Surrogate-model predictions

An oxygen–indium defect pair (O_i–In_Hf) in baddeleyite-type HfO2 was studied in ML-HSE06, where its binding energy E_b for neutral pair from neutral constituents (energy released on pairing) equals 0.9 eV.